ML-r2SCAN meta-GGA predicts that KRaLaF6 (space group P-6) has a hole mass (along c) of 7.7 m_e.

ML-r2SCAN meta-GGA predicts that monoclinic Al₄Fe₂Sb₃ (space group C2/m, No. 12) has a rms Fermi velocity of 3.40 ×10⁵ m/s.